CuSn2O3 [P2/m] | ML-r2SCAN | crystal binding energy relative to isolated atoms 4.45 eV atom⁻¹
AcIrF7 [P2_1/c] | ML-r2SCAN | volume dependence of the magnetic moment, ∂ln m/∂ln V 0.03
Sc36Co13In5 [C2/m] | ML-r2SCAN | absorptive part of the interband relative permittivity at 5 eV 6.24
BaFe2PdO6 [R3], at 300 K | ML-r2SCAN | heat-capacity-weighted anharmonic linewidth-to-frequency ratio in percent 2.21
Pd3Sn (100) (Pm-3m) deposited on Mg (0001) (P6_3/mmc) | ML-r2SCAN+rVV10 | shortest distance across the interface 2.54 Å
Sr3Ti2O7 [Cmc2_1] | ML-r2SCAN | equivalent Debye temperature for the first phonon frequency moment 586 K
LaNi2B2Pt8 [Pm] | ML-r2SCAN | ratio of absorption cross-section to particle volume for a small sphere suspended in water at wavelengths of 700 to 1350 nm 4.15 μm²/μm³
Ag2MgGeTe4 [I-42m] | ML-r2SCAN+rVV10 and r2SCAN | electron effective mass including polaronic renormalisation 0.113 m₀
CsHf2(AsO4)3 [P-3m1] | ML-r2SCAN | mean sound velocity vm 3.21 km/s
Li3InV2O8 [P4/n] | ML-r2SCAN shifted to the HSE06 gap | Δn (long-wavelength limit) 0.043
Ti25.4Al5.8Hf3.1O65.7 glass | ML-r2SCAN+rVV10 (remark: a learned potential made the glass) | average bond distance 1.943 Å
MnH2F4 [C2/m] | ML-r2SCAN+U+rVV10 | largest local spin moment inside an integration sphere 4.24 μ_B
BeO (10-10) (P6_3mc) on RbNdS2 (0001) (R-3m), coincidence cell 2 | ML-r2SCAN+rVV10 with HSE06 band edges (remark: 4f levels left out) | Ec(BeO) - Ec(RbNdS2) 0.03 eV
Y2VAsSe8 [P1] | ML-r2SCAN+rVV10 | energy difference between the first and second conduction bands 0.35 eV
MgF2 (100) (P4_2/mnm) deposited on ZnTiO3 (0001) (R-3) | ML-r2SCAN+rVV10 | dipole-induced potential shift at the interface 0.67 eV
Y2Rh4BiP3 [P-4m2] | ML-r2SCAN | crystal binding energy relative to isolated atoms 5.19 eV atom⁻¹
BaNb3O6 [Immm] | ML-r2SCAN | vibrational free energy at 200 K 51.6 meV/atom
RuICl2 [Cmcm] | ML-r2SCAN+rVV10 | reflectance at 450 nm 27.7 %
Cu3Sb2As5S6N6 [Pnma] | ML-r2SCAN + SOC | r²SCAN bandgap including SOC 1.30 eV
CdNiSiO4 [Pnma], at 300 K | ML-r2SCAN+U | thermal diffusivity of the lattice 2.39 mm²/s
SrAu6Ga4 [P-6m2] | ML-r2SCAN | hyperbolic bandwidth 0.000 eV
MnCuAgAu2 [I4/mmm] | ML-r2SCAN | ratio of absorption cross-section to particle volume for a small sphere suspended in water at wavelengths of 400 to 700 nm 23.2 μm²/μm³
MgZn4Se5 [P3m1] | ML-HSE06 | density ρ 4.77 g/cm^3
Cd2GeSe3 [P-1] | ML-HSE06 | estimated smallest direct gap including spin–orbit coupling (SOC) 1.67 eV